Machine-learning estimates, not calculations

{"compound": "corundum (Al2O3)", "system": "complex of a molybdenum-for-aluminum substitution and a nickel-for-aluminum substitution", "method": "surrogate HSE06", "association energy (energy cost of separating the pair) for Fermi energy at mid-gap [eV]": 0.7}
{"compound": "o-HfO2", "space_group": "Pca21, no. 29", "system": "complex of a nickel-for-hafnium substitution and a tellurium-for-oxygen substitution", "method": "ML-estimated HSE06", "association energy (energy cost of separating the pair) for Ni_Hf[0] + Te_O[+2] ⇌ (Ni_Hf-Te_O)[+2] [eV]": 3.35}
{"compound": "diamond (C)", "system": "complex of a substitutional scandium impurity and a carbon interstitial", "method": "ML-HSE06", "association energy (energy cost of separating the pair) for Fermi energy at mid-gap [eV]": 2.82}
{"compound": "bixbyite In2O3", "system": "complex of a barium-for-indium substitution and an iron-for-indium substitution", "method": "ML-predicted HSE06", "remark": "shallow levels aren't counted", "trap level Et − Ev (0/−1) [eV]": 1.21}
{"compound": "monoclinic ZrO2", "space_group": "P21/c", "system": "Ti on Zr's site next to Zn on Zr's site", "method": "estimated HSE06", "association energy (energy cost of separating the pair) for neutral defects [eV]": 0.35}
{"compound": "4H-SiC", "space_group": "P63mc", "system": "Cl on Si's site next to interstitial Ni", "method": "ML-estimated HSE06", "remark": "shallow levels aren't counted", "trap level Et − Ev (−1/−2) [eV]": 2.89}
{"compound": "diamond cubic Si", "space_group": "Fd-3m, no. 227", "system": "complex of an interstitial potassium atom and an interstitial vanadium atom", "method": "estimated HSE06", "remark": "shallow levels aren't counted", "trap level Et − Ev (+2/+1) [eV]": 0.6}
{"compound": "hexagonal BN", "space_group": "P63/mmc, no. 194", "system": "interstitial ruthenium diffusion, +2 charge state", "method": "ML-r²SCAN", "migration barrier [eV]": 0.78}
{"compound": "zinc-blende GaAs", "space_group": "F-43m", "system": "Fe on Ga's site next to Sr on Ga's site", "method": "ML-HSE06", "remark": "shallow levels aren't counted", "trap level Et − Ev (+1/0) [eV]": 0.01}
{"compound": "bixbyite Sc2O3", "space_group": "Ia-3, no. 206", "system": "interstitial germanium diffusion, neutral", "method": "surrogate HSE06", "migration barrier [eV]": 1.03}
{"compound": "beta-Ga2O3", "space_group": "C2/m", "system": "Ca on Ga's site next to interstitial Ni", "method": "surrogate HSE06", "association energy (energy cost of separating the pair) for Ca_Ga[−1] + Ni_i[0] ⇌ (Ca_Ga-Ni_i)[−1] [eV]": 0.31}
{"compound": "hexagonal GaN", "system": "complex of a magnesium-for-gallium substitution and an interstitial carbon atom", "method": "ML-estimated HSE06", "association energy (energy cost of separating the pair) for Fermi energy at the conduction band edge [eV]": 0.28}
{"compound": "SiO2", "space_group": "P3221", "system": "Cr migration by the interstitial mechanism, α-quartz, charge +1", "method": "ML-r²SCAN", "migration barrier [eV]": 0.35}
{"compound": "2H-MoS2", "space_group": "P63/mmc", "system": "Be on Mo's site next to Zr on Mo's site", "method": "ML-HSE06", "association energy (energy cost of separating the pair) for Be_Mo[0] + Zr_Mo[−2] ⇌ (Be_Mo-Zr_Mo)[−2] [eV]": 0.73}
{"compound": "wurtzite ZnO", "system": "complex of a molybdenum-for-zinc substitution and an interstitial fluorine atom", "method": "ML-estimated HSE06", "remark": "shallow levels aren't counted", "trap level Et − Ev (+2/+1) [eV]": 1.33}
{"compound": "sphalerite (ZnS)", "system": "complex of a nitrogen-for-sulfur substitution and a titanium-for-zinc substitution", "method": "ML-HSE06", "association energy (energy cost of separating the pair) for N_S[−1] + Ti_Zn[+1] ⇌ (N_S-Ti_Zn)[0] [eV]": 0.99}